Surrogate-model predictions

Q: What does surrogate r2SCAN+rVV10 give for the cubic Rb2Te (110)/SiC (110) (F-43m) interface?
A: The work of separation (WoS) is 0.84 J/m².

Task: estimate the surrogate r2SCAN+rVV10 result for Ce (111) deposited on TiAl-ended antiperovskite-type Ti3AlC (111) (remark: this method has passed no lab check, and failed one on pairs that react).
Answer: interfacial cleavage energy 2.83 J/m²

Q: What does surrogate r2SCAN+rVV10 give for the tetragonal W5Si3 (110)/cubic ZrC (100) interface?
A: The work of separation (WoS) is 3.81 J/m².

Q: What does surrogate r2SCAN+rVV10 give for the orthorhombic BaH2 (100)/trigonal CaZn2As2 (10-11) interface?
A: The work of separation (WoS) is 1.05 J/m².

Q: What does surrogate r2SCAN+rVV10 give for Ni(111) on TaB(101) (CrB structure) (remark: this method has passed no lab check, and failed one on pairs that react)?
A: The interfacial cleavage energy is 4.17 J/m².

Q: What does surrogate r2SCAN+rVV10 give for the hexagonal BeO (10-10)/tetragonal NaMgAs (001) interface?
A: The work of separation (WoS) is 0.79 J/m².

Task: estimate the surrogate r2SCAN+rVV10 result for the tetragonal MnPd (001)/cubic ZnSe2 (100) interface (remark: this method failed a lab check: work of separation).
Answer: work of separation (WoS) 2.35 J/m²

Task: estimate the surrogate r2SCAN+rVV10 result for the trigonal Mg3Nb6O11 (11-20)/cubic CsAu (110) interface.
Answer: work of separation (WoS) 1 J/m²

Task: estimate the surrogate r2SCAN+rVV10 result for P6/mmm YCu5(0001) on I4/mcm Nb5Si3(110).
Answer: work of separation (WoS) 3.49 J/m²

Task: estimate the surrogate r2SCAN+rVV10 result for the rhombohedral RbPrSe2 (10-14)/orthorhombic Ca2Si (100) interface.
Answer: work of separation (WoS) 0.89 J/m²

Q: What does surrogate r2SCAN+rVV10 give for the hexagonal Ni3N (0001)/tetragonal LaOF (100) interface (remark: this method failed a lab check: work of separation)?
A: The work of separation (WoS) is 1.07 J/m².

Q: What does surrogate r2SCAN+rVV10 give for the tetragonal ZnSnP2 (100)/tetragonal Sr2ZnN2 (001) interface?
A: The work of separation (WoS) is 0.89 J/m².

Q: What does surrogate r2SCAN+rVV10 give for the monoclinic As2Se3 (010)/cubic NbRuSb (110) interface?
A: The work of separation (WoS) is 1.34 J/m².

Q: What does surrogate r2SCAN+rVV10 give for the rock-salt PaN (111)/orthorhombic In4Te3 (010) interface (remark: this method failed a lab check: work of separation)?
A: The work of separation (WoS) is 1.13 J/m².

Q: What does surrogate r2SCAN+rVV10 give for Fdd2 Y3Ge5(010) on C2/m TaAs2(10-1)?
A: The work of separation (WoS) is 1.46 J/m².

Q: What does surrogate r2SCAN+rVV10 give for the cubic CdSe (110)/trigonal BaMg2Sb2 (0001) interface?
A: The work of separation (WoS) is 0.7 J/m².

Task: estimate the surrogate r2SCAN+rVV10 result for Fm-3m Co2MnGe(100) on Fm-3m CaSe(100) (remark: this method failed a lab check: work of separation).
Answer: work of separation (WoS) 1.61 J/m²

Task: estimate the surrogate r2SCAN+rVV10 result for the cubic Pd3Sn (100)/rock-salt PaAs (100) interface.
Answer: work of separation (WoS) 3.44 J/m²

Task: estimate the surrogate r2SCAN+rVV10 result for Pnma GdGaO3(110) on R-3m Sr3P2O8(0001).
Answer: work of separation (WoS) 1.58 J/m²

Task: estimate the surrogate r2SCAN+rVV10 result for the cubic CoSi (110)/rhombohedral LiRhO2 (10-14) interface (remark: this method failed a lab check: work of separation).
Answer: work of separation (WoS) 2.26 J/m²

Task: estimate the surrogate r2SCAN+rVV10 result for the cubic PbTe (110)/orthorhombic LaFeO3 (100) interface.
Answer: work of separation (WoS) 0.65 J/m²

Task: estimate the surrogate r2SCAN+rVV10 result for the B2 HoRh (110)/cubic CuCl (110) interface (remark: this method failed a lab check: work of separation).
Answer: work of separation (WoS) 1.97 J/m²

Task: estimate the surrogate r2SCAN+rVV10 result for the B2 TiTc (110)/tetragonal WSi2 (001) interface.
Answer: work of separation (WoS) 4.82 J/m²

Q: What does surrogate r2SCAN+rVV10 give for Cmc21 Ge2ON2(100) on Pnna SnWO4(010)?
A: The work of separation (WoS) is 1.64 J/m².

Q: What does surrogate r2SCAN+rVV10 give for the monoclinic LaNbO4 (22-1)/rhombohedral CuRhO2 (11-20) interface?
A: The work of separation (WoS) is 1.56 J/m².

Task: estimate the surrogate r2SCAN+rVV10 result for I4/mcm Hf2Si(101) on Cmmm Nb5B6(010).
Answer: work of separation (WoS) 4.34 J/m²

Q: What does surrogate r2SCAN+rVV10 give for the trigonal Ti6O (0001)/rhombohedral ZnTiO3 (0001) interface (remark: this method failed a lab check: work of separation)?
A: The work of separation (WoS) is 3.58 J/m².

Task: estimate the surrogate r2SCAN+rVV10 result for the NaTl-type LiGa (100)/B2 TiTc (100) interface.
Answer: work of separation (WoS) 3.73 J/m²

Task: estimate the surrogate r2SCAN+rVV10 result for the hexagonal Pt2Ge (10-11)/rock-salt MgO (100) interface (remark: this method failed a lab check: work of separation).
Answer: work of separation (WoS) 0.94 J/m²

Task: estimate the surrogate r2SCAN+rVV10 result for the wurtz-stannite Cu2ZnSiS4 (010)/rhombohedral CuAlO2 (01-12) interface.
Answer: work of separation (WoS) 0.69 J/m²

Task: estimate the surrogate r2SCAN+rVV10 result for the orthorhombic LaYO3 (001)/orthorhombic SrGd2O4 (001) interface.
Answer: work of separation (WoS) 1.55 J/m²

Task: estimate the surrogate r2SCAN+rVV10 result for the tetragonal Hf3Si2 (100)/hexagonal LaCu2 (0001) interface.
Answer: work of separation (WoS) 3.59 J/m²